| Crystal | Space group | System | Method | Ionization energy [eV] |
|---|---|---|---|---|
| MgBe4S5 | I-4 | (102) surface | ML-r²SCAN+rVV10 | 6.65 |
| C$_{13}$H$_{12}$Cl$_2$O$_5$ (10$\bar{2}$) surface | #4 | - | ML-DFT (r2SCAN) | 5.81 |